ML estimates for possibly hypothetical materials (not first-principles results)

ML-DFT-r2SCAN run on TaZn3 (space group R-3m) (remark: without LO-TO splitting) finished: ω_max(Γ) = 261 cm^-1
ML-DFT-r2SCAN run on trigonal Nb₃Al₂₄Mo₁₀W₃ (space group P321, No. 150) finished: intraband plasma frequency = 2.65 eV
ML-r²SCAN+rVV10 run on monoclinic InSb₇O₁₂ (space group C2/m, No. 12), In–Sb antisite pair, charge: 0 finished: swap energy ΔE_swap for two nearby atoms = 1.51 eV
ML-DFT-HSE06 run on orthorhombic MnBrF (space group Pnma, No. 62) finished: ε_∞ = 3.24